{"formula": "YPdScSe3", "sg": "Cmcm, #63", "case": "scandium-on-yttrium antisite defect, in the growth that favours it most", "xc": "ML-r²SCAN+rVV10 with HSE06 band edges", "remark": "further charges may be stable", "defect formation enthalpy with the Fermi energy at midgap [eV]": 0.24}
{"formula": "Tl2GaHg3Te6Au3I6", "sg": "P21, #4", "xc": "ML-r²SCAN+rVV10", "effective mass of electrons [m_e]": 0.52}
{"formula": "Rb3CaNi2F9", "sg": "P-3m1, #164", "xc": "ML-hybrid DFT (HSE06)", "estimated bandgap [eV]": 6.66}
{"formula": "Pnma Ru2Si(010) on R-3m Ba3V2O8(0001)", "xc": "ML-r²SCAN+rVV10 with HSE06 band edges", "remark": "this method failed a lab check", "electron barrier height [eV]": 1.87}